Provenance: each value below was estimated by a machine-learned model emulating the named method, and none was calculated or measured. Some random noise has been added.

The bulk-to-interface transfer energy (dopant energy at the best interface site minus that in the semiconductor) obtained with surrogate r2SCAN for interstitial niobium at the interface of Sn on Si(001) (remark: an idealized interface) is about -1.2 eV.
Entry for the GdSi/Si(110) heterointerface hosting the lithium interstitial (remark: an idealized interface): surrogate r2SCAN segregation energy (final minus initial energy as the dopant leaves the semiconductor interior for the best interface site) = -0.2 eV.
Within surrogate r2SCAN, the segregation energy (final minus initial energy as the dopant leaves the semiconductor interior for the best interface site) for the Se_Si substitutional defect where PtZn (relaxed from COD 1522602) meets SiGe(110) (remark: an idealized interface) comes to -1.5 eV.
Density functional theory with surrogate r2SCAN puts the interfacial segregation energy for sulfur on the Ge sublattice placed at the YSb-on-Ge(001) interface (remark: an idealized interface) at about -2.4 eV.
The short answer is that the surrogate r2SCAN segregation energy per dopant atom for the PdSn/Si(111) heterointerface hosting the Sb_Si substitutional defect (remark: an idealized interface) is -0.9 eV.
The value we adopt for the surrogate r2SCAN segregation energy (negative when the best interface site is more stable than a site inside the semiconductor) of a single platinum interstitial at the junction of a-Nb₂O₅ and Si(001) (remark: an idealized interface; a learned potential made the glass) is -1.9 eV.
The surrogate r2SCAN result for the interfacial dopant segregation energy of the Mn_i defect at the plane of contact between LaSi₂ and SiGe(001) (remark: an idealized interface) is about -1.5 eV.
For an interstitial sulfur atom at the interface between Yb₃Ge₅ and Si(111) (remark: an idealized interface), we find the surrogate r2SCAN minimum segregation energy (interface minus semiconductor interior, at the most favourable site) to be -1.8 eV.
Estimated bulk-to-interface transfer energy (dopant energy at the best interface site minus that in the semiconductor) for the Ca/Si(111) interface with the aluminum-on-Si substitution (remark: an idealized interface) (surrogate r2SCAN): -1.00 eV.
For the interface segregation energy for a substitutional gallium atom at an interface site in the Bi (arsenic type)/Si(001) stack (remark: an idealized interface), the surrogate r2SCAN value is about -0.9 eV.
Next is a single zinc atom replacing Si at the interface between a-Sc₂O₃ and Si₃Ge(001) (remark: an idealized interface; a learned potential made the glass), where surrogate r2SCAN puts the interface segregation energy (lowest-energy interface site minus semiconductor bulk site) at about -0.54 eV.
The segregation energy per dopant atom obtained with surrogate r2SCAN for a single boron atom replacing Si where NiGa (CsCl type) meets SiGe(110) (remark: an idealized interface) is -0.01 eV.
For a system consisting of the zirconium interstitial located at the Ge(001)/a-SiO₂ boundary (remark: an idealized interface; a learned potential made the glass), the surrogate r2SCAN bulk-to-interface segregation energy is about -5.5 eV.
The surrogate r2SCAN interface segregation energy (lowest-energy interface site minus semiconductor bulk site) for the WGe₂/Si(110) interface with an interstitial nickel atom (remark: an idealized interface) is -1.2 eV.
Checked the surrogate r2SCAN dopant segregation energy (positive if the dopant prefers the semiconductor interior to every interface site) for interstitial hafnium at the buried interface of ErSi (CrB type)-covered Ge(110) (remark: an idealized interface) and got -3.0 eV.
The surrogate r2SCAN prediction for the interface segregation energy of interstitial oxygen at the Sr (fcc)/Ge(111) interface (remark: an idealized interface) is about -3.0 eV.
Next is substitutional bismuth at the interface that Si(110) forms with TiPt₃ (remark: an idealized interface), where surrogate r2SCAN puts the dopant segregation energy (best interface site relative to the semiconductor interior, negative if the interface is preferred) at -2.29 eV.
What does surrogate r2SCAN give for the dopant segregation energy of an extra niobium atom between lattice sites sitting between the YCu₅ film and the Si(110) surface (remark: an idealized interface)? -1.49 eV.
